Estimated by a model fitted to DFT

| formula | functional | remark | result |
|---|---|---|---|
| Pnma HfSi(001) on Cmcm DyCl3(021) | ML-estimated r²SCAN+rVV10 | this method failed a lab check: work of separation | work of separation (WoS) 0.74 J m⁻² |
| Fd-3m MgCu2(111) on I4/mcm Ta2B(001) | ML-estimated r²SCAN+rVV10 | - | work of separation (WoS) 3.76 J m⁻² |
| Pm-3n V3Sb(110) on P-62m Pt2Ge(10-11) | ML-estimated r²SCAN+rVV10 | - | work of separation (WoS) 5.09 J m⁻² |
| Sr(111)/LiF(110) (rock salt type) stack | ML-estimated r²SCAN+rVV10 | this method failed a lab check: a work of adhesion's change between two substrates | interfacial cleavage energy 0.52 J m⁻² |
| Ti₃AlC(110) (Pm-3m)/SrS₂(112) (I4/mcm) | ML-estimated r²SCAN+rVV10 | this method failed a lab check: work of separation | work of separation (WoS) 3.57 J m⁻² |
| I4/mcm Cr5B3(112) on Cmcm BaZnOS(010) | ML-estimated r²SCAN+rVV10 | this method failed a lab check: work of separation | work of separation (WoS) 1.76 J m⁻² |
| ZrIr₃(110) (Pm-3m)/CuAu(001) (P4/mmm) | ML-estimated r²SCAN+rVV10 | - | work of separation (WoS) 4.64 J m⁻² |
| BaTiO₃(11-20) (R3m)/BaZnO₂(01-12) (P3₁21) | ML-estimated r²SCAN+rVV10 | - | work of separation (WoS) 1.89 J m⁻² |
| Pt₂Si(112) (I4/mmm)/CaSnO₃(100) (Pnma) | ML-estimated r²SCAN+rVV10 | this method failed a lab check: work of separation | work of separation (WoS) 1.73 J m⁻² |
| NbN(10-12) (P-6m2)/AlTi₄N₃(0001) (P6₃/mmc) | ML-estimated r²SCAN+rVV10 | - | work of separation (WoS) 4.53 J m⁻² |
| P(010) (Cmce)/SiC(100) (F-43m) | ML-estimated r²SCAN+rVV10 | - | work of separation (WoS) 2.59 J m⁻² |
| HoRh(110) (Pm-3m)/Ir₃Ge₇(110) (Im-3m) | ML-estimated r²SCAN+rVV10 | - | work of separation (WoS) 2.93 J m⁻² |
| Mo₃Ge(110) (Pm-3n)/La(0001) (P6₃/mmc) | ML-estimated r²SCAN+rVV10 | - | work of separation (WoS) 3.29 J m⁻² |
| LaInO₃(100) (Pnma)/AgGaSe₂(110) (I-42d) | ML-estimated r²SCAN+rVV10 | - | work of separation (WoS) 1.11 J m⁻² |
| I4/mmm In(001) on P63/mmc BaNiO3(11-20) | ML-estimated r²SCAN+rVV10 | this method failed a lab check: work of separation | work of separation (WoS) 1.42 J m⁻² |
| Pm-3m TmTl(110) on Fm-3m Au(110) | ML-estimated r²SCAN+rVV10 | - | work of separation (WoS) 2.86 J m⁻² |